Estimated by a model fitted to DFT

estimated r²SCAN+rVV10 run on orthorhombic V2C(010) on tetragonal Hf2Si(211) finished: work per unit area to separate the interface into two free surfaces = 4.35 J/m2
estimated r²SCAN+rVV10 run on P4/nmm PrOI(001) on R-3m RbDyS2(0001) finished: work per unit area to separate the interface into two free surfaces = 0.14 J/m2